* Ac₄MnOS₆ (space group #186): ML-HSE06 electronic permittivity 5.80
* LuNbO₄ (lutetium orthoniobate) (space group #15), Lu self-interstitial (Luᵢ): ML-r2SCAN with HSE06 band edges (remark: further charges may be stable) transition level above valence band (0/-1) 4.61 eV
* Sc₂RhSi (space group #38): ML-r2SCAN shear modulus 36.4 GPa
* Al-B-P-O glass (cation ratio Al:B:P = 53:27:20): ML-r2SCAN+rVV10 (remark: a learned potential made the glass) formation energy -2.85 eV/atom
* Si₂₄.₆Ta₁₁.₁O₃₉.₂N₂₅.₁ glass: ML-r2SCAN (remark: a learned potential made the glass) formation energy -2.08 eV/atom
* In₃₇.₈Al₆.₇O₃₃.₃N₂₂.₂ glass: ML-r2SCAN+rVV10 (remark: a learned potential made the glass) formation energy -1.31 eV/atom
* SrY₂O₄ (strontium yttrate) (space group #62), Zr replacing Y (Zr_Y), optimal growth conditions for forming the defect: ML-r2SCAN with HSE06 band edges (remark: further charges may be stable) formation energy with Fermi level in mid gap -1.32 eV
* HgBeSe₂ (space group #33), N replacing Se (N_Se), optimal growth conditions for forming the defect: ML-r2SCAN with HSE06 band edges (remark: further charges may be stable) formation energy with Fermi level in mid gap 2.65 eV
* Ccce AuSn4(010) on P21/m NbSe3(10-1): ML-r2SCAN+rVV10 (remark: this method failed a lab check) work of separation 0.47 J/m²
* Pd₅Pt₅SO (space group #156), O–Pt antisite pair, charge: 0: ML-r2SCAN energy to exchange two nearby atoms 2.02 eV
* Y₂CaO₆ (space group #13), neutral vacancy on the O sublattice (V_O), O-rich chemical potentials: ML-r2SCAN defect formation energy 0.79 eV
* Ca5Si2N6 (space group C2/m), at 300 K: ML-r2SCAN isotopically pure lattice thermal conductivity 2.03 W/(m K)